C2/m CoGe (100) deposited on R-3c AlF3 (01-12), fit 2 was studied in ML-r²SCAN+rVV10 with HSE06 band edges (remark: this method failed a lab check), where its electron barrier height equals 2.5 eV.

P4/mmm MnPt (110) deposited on Fm-3m MgO (100) was studied in ML-r²SCAN+rVV10 with HSE06 band edges (remark: this method failed a lab check), where its electron barrier height equals 3.2 eV.

Within ML-r²SCAN+rVV10 with HSE06 band edges, Fm-3m Ni (100) deposited on Fm-3m Tl2PtCl6 (100), fit 3 (remark: this method failed a lab check) is found to have an electron barrier height of 0.5 eV.

Cmcm NbB (010) deposited on Ima2 Sr2In2O5 (100) was studied in ML-r²SCAN+rVV10 with HSE06 band edges (remark: this method failed a lab check), where its electron barrier height equals 0.1 eV.

Within ML-r²SCAN+rVV10 with HSE06 band edges, Fd-3m TiW (110) [bcc (110)] deposited on P21/c Ba2TiO4 (010) (remark: this method failed a lab check) is found to have an electron barrier height of 1.9 eV.

Im-3m Nb (111) deposited on Pnma MoO3 (100) was studied in ML-r²SCAN+rVV10 with HSE06 band edges (remark: this method failed a lab check), where its electron barrier height equals 0.2 eV.

Within ML-r²SCAN+rVV10 with HSE06 band edges, P6/mmm TaB2 (10-11) deposited on Fm-3m KH (100) (remark: this method failed a lab check) is found to have an electron barrier height of 1.3 eV.

Within ML-r²SCAN+rVV10 with HSE06 band edges, Fm-3m Pt (100) deposited on Pnna SnWO4 (100) (remark: this method failed a lab check) is found to have an electron barrier height of 0.6 eV.

P63/mmc Ti2AlC (0001) deposited on P63mc InN (11-20) was studied in ML-r²SCAN+rVV10 with HSE06 band edges (remark: this method failed a lab check), where its electron barrier height equals -0.8 eV.

Within ML-r²SCAN+rVV10 with HSE06 band edges, Fd-3m LaNi2 (110) deposited on I4/mmm Ba2ZrO4 (110) (remark: this method failed a lab check) is found to have an electron barrier height of 0.6 eV.

C2/c Cu6Sn5 (100) deposited on R-3m Sr3V2O8 (0001) was studied in ML-r²SCAN+rVV10 with HSE06 band edges (remark: this method failed a lab check), where its electron barrier height equals 1.8 eV.

P63/mmc Tm (0001) deposited on P63/mmc MgMoN2 (10-10) was studied in ML-r²SCAN+rVV10 with HSE06 band edges (remark: this method failed a lab check; 4f levels left out), where its electron barrier height equals 1.3 eV.

Within ML-r²SCAN+rVV10 with HSE06 band edges, Fd-3m NdPt2 (110) deposited on R-3m Bi2Te2Se (0001) (remark: this method failed a lab check; 4f levels left out) is found to have an electron barrier height of -0.6 eV.

Within ML-r²SCAN+rVV10 with HSE06 band edges, Pm-3m ScRh3 (100) deposited on P-3m1 Ag2BaS2 (0001) (remark: this method failed a lab check) is found to have an electron barrier height of 0.1 eV.

Within ML-r²SCAN+rVV10 with HSE06 band edges, P4/mmm FeNi(101) on Fm-3m ZrO2(111) (remark: this method failed a lab check) is found to have an electron barrier height of 1.4 eV.

Within ML-r²SCAN+rVV10 with HSE06 band edges, Cmcm NiB (010) deposited on Pm-3m BaZrO3 (100), fit 2 (remark: this method failed a lab check) is found to have an electron barrier height of 1.9 eV.

Within ML-r²SCAN+rVV10 with HSE06 band edges, Im-3m Mo(110) on Fm-3m LiH(100) (remark: this method failed a lab check) is found to have an electron barrier height of 0.7 eV.

I4/mcm Ta5Si3 (101) deposited on P42/mnm ZnF2 (100), fit 3 was studied in ML-r²SCAN+rVV10 with HSE06 band edges (remark: this method failed a lab check), where its electron barrier height equals 1.2 eV.

Pnma SrNbO3 (010) deposited on F-43m CdS (100), fit 2 was studied in ML-r²SCAN+rVV10 with HSE06 band edges (remark: this method failed a lab check), where its electron barrier height equals -0.3 eV.

Fm-3m HfN (100) deposited on Pm-3m Ca3PN (100) was studied in ML-r²SCAN+rVV10 with HSE06 band edges (remark: this method failed a lab check), where its electron barrier height equals 0.6 eV.

Pm-3n Nb3Ge (100) deposited on Fm-3m PbSe (100) was studied in ML-r²SCAN+rVV10 with HSE06 band edges (remark: this method failed a lab check), where its electron barrier height equals 0.0 eV.

Fm-3m Pt (100) deposited on Pnnm In4Se3 (010) was studied in ML-r²SCAN+rVV10 with HSE06 band edges (remark: this method failed a lab check), where its electron barrier height equals 0.2 eV.

P42/mnm RuO2 (101) deposited on P63/mmc WSe2 (0001) was studied in ML-r²SCAN+rVV10 with HSE06 band edges (remark: this method failed a lab check), where its electron barrier height equals 1.1 eV.

Within ML-r²SCAN+rVV10 with HSE06 band edges, Im-3m Cr(100) on F-43m YPtSb(110) (remark: this method failed a lab check) is found to have an electron barrier height of 0.7 eV.